Predictions of a model fitted to DFT (not calculations).

- monoclinic BaSi2VO6(100) slab (C2/c, no. 15), from the bulk band edges: ML-r²SCAN+U ionization potential 2.39 eV
- monoclinic silver beryllium indium sulfide (AgBe2InS4) (Cm, no. 8), (100) facet, from the bulk band edges: ML-HSE06 ionization potential 5.87 eV
- MgBO3 (R-3c), (10-11) surface, from the bulk band edges: ML-r²SCAN+U ionization potential 7.50 eV
- rhombohedral silver iron oxide (AgFeO2) (R-3m, no. 166), (0001) facet, from the bulk band edges: ML-HSE06 ionization potential 4.57 eV
- monoclinic calcium gallium osmium oxide (Ca2GaOsO6) (C2/c, no. 15), (10-1) facet, from the bulk band edges: ML-HSE06 ionization potential 6.24 eV
- triclinic Sr3SiC3O11(1-10) slab (P1, no. 1), from the bulk band edges: ML-HSE06 ionization potential 7.05 eV
- Sr4Sb2Se (I-42d), (103) surface, from the bulk band edges: ML-HSE06 ionization potential 3.30 eV
- Tl2Cu2Hf3Se8 (C2/m), (100) surface, from the bulk band edges: ML-HSE06 ionization potential 4.64 eV
- Mo2S5 (Cm), (001) surface, from the bulk band edges: ML-HSE06 ionization potential 5.74 eV
- rhombohedral Zn6BiFe(BO3)6(10-11) slab (R-3, no. 148), from the bulk band edges: ML-HSE06 ionization potential 7.57 eV
- monoclinic sodium vanadium oxide (NaV3O8) (P2/m, no. 10), (001) facet, from the bulk band edges: ML-HSE06 ionization potential 7.69 eV
- rhombohedral zinc scandium oxide (Zn3Sc4O9) (R32, no. 155), (01-12) facet, from the bulk band edges: ML-r2SCAN ionization potential 5.62 eV
- tetragonal PbBiO2At(110) slab (I4mm, no. 107), from the bulk band edges: ML-HSE06 ionization potential 5.56 eV
- monoclinic MgSb2O6(110) slab (C2/m, no. 12), from the bulk band edges: ML-HSE06 ionization potential 8.89 eV
- In2Te5 (Cc), (11-1) surface, from the bulk band edges: ML-HSE06 ionization potential 5.42 eV
- monoclinic Cs2InBTe5(010) slab (Cc, no. 9), from the bulk band edges: ML-r²SCAN+rVV10 ionization potential 4.37 eV